Compound & Symmetry & Case & Method & Result \\
\hline
RbLiCdSe$_{2}$ & No. 119 & - & ML-r2SCAN & net magnetic moment μ 0.000 μB per atom \\
Sr$_{2}$LaIn & No. 99 & - & ML-r2SCAN & hydrostatic bulk modulus 21 GPa \\
IrLuS & No. 198 & at 300 K & ML-r2SCAN & lattice contribution to the thermal diffusivity 2.03 mm²/s \\
Pd$_{2}$ZnAl$_{6}$ & No. 12 & - & ML-r2SCAN & smallest principal plasma frequency 4.88 eV \\
ZnCr2F12 & C2/c & - & ML-r2SCAN+U+rVV10 and HSE06 & highest polar longitudinal optical phonon frequency 814 1/cm \\
BaCaLa$_{3}$Fe$_{2}$Ag$_{10}$ & No. 6 & - & ML-r2SCAN & smallest principal plasma frequency 1.88 eV \\
ZrCaCo$_{2}$ & No. 51 & - & ML-r2SCAN & magnetic polarization J 0.043 T \\
Fe8Cu3Ag & P4/mmm & - & ML-r2SCAN & single-crystal elastic constant C66 79.7 GPa \\
Zn$_{2}$V$_{4}$O$_{9}$ & No. 165 & - & ML-r2SCAN+rVV10 & E$_{coh}$ per atom 5.66 eV atom⁻¹ \\
B10H18N4O2 & P21212 & - & ML-r2SCAN+rVV10 & estimated E$_{g}$^dir 5.42 eV \\
ScAg$_{2}$Ni$_{2}$ & No. 166 & - & ML-r2SCAN & solar absorptance at zero transmittance 37.9 % \\
MgSb$_{2}$F$_{12}$ & No. 5 & - & ML-r2SCAN+rVV10 & energy offset between the first and second valence bands 0.002 eV \\